# Surrogate-model predictions

With ML-r²SCAN, we obtain for Ga$_2$La$_3$N$_3$P$_2$ in I4/mmm a lowest bare plasma energy over all polarisations of 0.65 eV.